Estimates for ideal, clean interfaces

With surrogate r²SCAN+rVV10, we obtain for a film of Al<sub>3</sub>Sc (111) on scheelite-structured CaMoO<sub>4</sub> (001) (remark: this method failed a lab check: a work of adhesion's change between two substrates) an ideal work of separation of 0.9 J m⁻².
With surrogate r²SCAN+rVV10, we obtain for Pm-3m RbGeI<sub>3</sub> (110) covered by F-43m BeTe (110) an ideal work of separation of 0.2 J m⁻².
Calculations on Pm-3m YZn (111) covered by Pnnm PtGe<sub>2</sub> (110) with surrogate r²SCAN+rVV10 yield an ideal work of separation of 3.1 J m⁻².
Calculations on Pbcn V<sub>2</sub>C (010) covered by I4/mcm Ta<sub>2</sub>Si (112) with surrogate r²SCAN+rVV10 yield an ideal work of separation of 5.5 J m⁻².
With surrogate r²SCAN+rVV10, we obtain for a film of La (001) on MnP-structured IrSi (011) (remark: this method has passed no lab check, and failed one on pairs that react) an ideal work of separation of 3.4 J m⁻².
With surrogate r²SCAN+rVV10, we obtain for Pm-3m MgAg (100) covered by Fm-3m Co<sub>2</sub>FeAl (111) an ideal work of separation of 3 J m⁻².
With surrogate r²SCAN+rVV10, we obtain for P6<sub>3</sub>/mmc WSe<sub>2</sub> (0001) covered by P-4m2 InGaP<sub>2</sub> (100) [zincblende (110)] an ideal work of separation of 0.3 J m⁻².
With surrogate r²SCAN+rVV10, we obtain for P6<sub>3</sub>/mmc Ti (0001) covered by P4/mmm TiAl (101) an ideal work of separation of 4.4 J m⁻².